Rb3YSc2S6 (C2/m)
functional: ML-r2SCAN+rVV10
predicted lowest direct energy gap with spin–orbit effects: 2.7 eV